Estimated by a model fitted to DFT

When the vacancy-Mn pair (V_Ge–Mn_i) in Ge is calculated with ML-predicted HSE06 hybrid DFT, the binding energy (positive if they attract) (v_Ge(-1) + Mn_i(+1) → v_Ge–Mn_i(0)) is 2.44 eV.
When the Cl-Mg pair (Cl_N–Mg_Ga) in GaN is calculated with estimated HSE06 hybrid DFT, the binding energy (positive if they attract) (Cl_N(+2) + Mg_Ga(-1) → Cl_N–Mg_Ga(+1)) is 1.37 eV.
We ran ML-predicted HSE06 hybrid DFT on W migration by the interstitial mechanism in In2O3 in Ia-3 (bixbyite, charge +1) and found that its migration barrier is 1.54 eV.
We ran surrogate HSE06 hybrid DFT on the Ag-Ca pair (Ag_Al–Ca_Al) in alpha-Al2O3 in R-3c, rhombohedral (remark: shallow levels aren't counted) and found that its transition level above valence band (-1/-2) is 1.92 eV.
We ran ML-estimated HSE06 hybrid DFT on Ti on Hf's site next to Zn on Zr's site in HfZrO4 in Pc (an ordered alloy) (remark: shallow levels aren't counted) and found that its transition level above valence band (-3/-4) is 5.39 eV.
When the W-Li pair (W_Si–Li_i) in 4H-SiC is calculated with ML-predicted HSE06 hybrid DFT (remark: shallow levels aren't counted), the transition level above valence band (0/-1) is 2.98 eV.
When Sn on Y's site next to interstitial H in cubic Y2O3 in Ia-3 is calculated with ML-predicted HSE06 hybrid DFT (remark: shallow levels aren't counted), the transition level above valence band (+2/0) is 3.04 eV.
We ran surrogate HSE06 hybrid DFT on the Ge-Ni pair (Ge_Zr–Ni_Zr) in monoclinic ZrO2 in P21/c, monoclinic and found that its binding energy (positive if they attract) (Ge_Zr(0) + Ni_Zr(0) → Ge_Zr–Ni_Zr(0)) is 0.45 eV.
We ran ML-estimated HSE06 hybrid DFT on B on Hf's site next to a vacancy of Hf in monoclinic HfO2 in P21/c (remark: shallow levels aren't counted) and found that its transition level above valence band (0/-1) is 1.29 eV.
We ran estimated HSE06 hybrid DFT on interstitial Ge (Ge_i) diffusion in zircon-type HfSiO4 in I41/amd, tetragonal (+2 charge state) and found that its migration barrier is 0.76 eV.
When the Hf-Cu pair (Hf_Ga–Cu_i) in beta-Ga2O3 is calculated with ML-HSE06 hybrid DFT, the binding energy (positive if they attract) (Hf_Ga(+1) + Cu_i(-1) → Hf_Ga–Cu_i(0)) is 0.86 eV.
When the Lu-Ta pair (Lu_Be–Ta_Be) in bromellite (BeO) is calculated with ML-estimated HSE06 hybrid DFT, the binding energy (positive if they attract) (Lu_Be(+1) + Ta_Be(+3) → Lu_Be–Ta_Be(+4)) is -1.87 eV.